Q: What does ML-r2SCAN give for La4Y4AgRh5 (I-4)?
A: The plasma frequency is 2.0 eV.

Q: What does ML-r2SCAN give for Mo3Cr3Ge2 (Pmm2)?
A: The plasma frequency is 3.6 eV.

Q: What does ML-r2SCAN give for Ba6Zn3As (P2_1/c)?
A: The plasma frequency is 1.2 eV.

Task: estimate the ML-r2SCAN result for Y2Zn2In (P4/mbm).
Answer: plasma frequency 3.7 eV

Task: estimate the ML-r²SCAN+rVV10 result for TeCrSe2 (P21/m).
Answer: plasma frequency 2.1 eV

Task: estimate the ML-r2SCAN result for EuCu2Ge2 (I4/mmm).
Answer: plasma frequency 4.5 eV

Q: What does ML-r2SCAN give for Ca2RhCu3 (Pmm2)?
A: The plasma frequency is 4.3 eV.

Q: What does ML-r2SCAN give for CaLi2Ge2 (Fddd)?
A: The plasma frequency is 2.9 eV.

Task: estimate the ML-r2SCAN result for YFe3Ni2 (Pmc2_1).
Answer: plasma frequency 3.3 eV

Q: What does ML-r2SCAN give for Sc6Ni5 (Immm)?
A: The plasma frequency is 3.8 eV.

Q: What does ML-r2SCAN give for Mn2IrPt9 (P4/mmm)?
A: The plasma frequency is 4.6 eV.

Q: What does ML-r2SCAN give for Fe6IrSn (P4/mmm)?
A: The plasma frequency is 5.0 eV.

Q: What does ML-r2SCAN give for BaRhPd2In4 (R-3m)?
A: The plasma frequency is 4.4 eV.

Q: What does ML-r2SCAN give for Hf2IrZn3 (P6_3/mmc)?
A: The plasma frequency is 3.5 eV.

Q: What does ML-r2SCAN give for Y2HfTe4 (C2/m)?
A: The plasma frequency is 1.2 eV.

Q: What does ML-r2SCAN give for TaIr4Ge (P2_1/m)?
A: The plasma frequency is 3.0 eV.

Task: estimate the ML-r2SCAN result for Y4PdZn12 (Im-3m).
Answer: plasma frequency 3.7 eV

Q: What does ML-r2SCAN give for Ca12Sc4Ga15Hg6Ir (P4/mmm)?
A: The plasma frequency is 3.2 eV.

Task: estimate the ML-r2SCAN result for Mg5ScS6 (C2/m).
Answer: plasma frequency 2.2 eV

Q: What does ML-r2SCAN give for TiNbCu2Sn4 (P4mm)?
A: The plasma frequency is 2.3 eV.

Task: estimate the ML-r2SCAN result for Na2Zn12Al5 (R-3m).
Answer: plasma frequency 4.7 eV

Task: estimate the ML-r2SCAN result for ZrV4W5 (P4/mmm).
Answer: plasma frequency 6.0 eV

Task: estimate the ML-r2SCAN result for Ti4GaIn (C2/m).
Answer: plasma frequency 2.7 eV

Task: estimate the ML-r2SCAN result for HfTi2BeCo2 (P-3m1).
Answer: plasma frequency 3.2 eV

Task: estimate the ML-r2SCAN result for Ge2RhSe2O (C2/m).
Answer: plasma frequency 2.4 eV

Task: estimate the ML-r2SCAN result for Sc5Cu4Au (P4/mmm).
Answer: plasma frequency 5.1 eV

Q: What does ML-r2SCAN give for Ca2GeZn2 (P4/mbm)?
A: The plasma frequency is 4.3 eV.

Q: What does ML-r2SCAN give for MgPd5 (P6/mmm)?
A: The plasma frequency is 5.2 eV.

Task: estimate the ML-r2SCAN result for Nb8W (I4/mmm).
Answer: plasma frequency 7.3 eV

Task: estimate the ML-r2SCAN result for Ta14NiCr (Cmmm).
Answer: plasma frequency 4.5 eV

Q: What does ML-r2SCAN give for La2Pd3CuGe4 (P-4m2)?
A: The plasma frequency is 4.8 eV.

Q: What does ML-r2SCAN give for SrRu4B4 (P4_2/n)?
A: The plasma frequency is 2.3 eV.